## I-42d ZnSiAs2(100) on Pnma Cs2S(001), fit 2
ML-r2SCAN+rVV10 with HSE06 band edges results
ΔEv (film relative to the substrate): 0.5 eV

## F-43m InP(100) grown on P4_2/mnm SnO2(100), coincidence cell 2
ML-r2SCAN+rVV10 with HSE06 band edges results
ΔEv (film relative to the substrate): 2.7 eV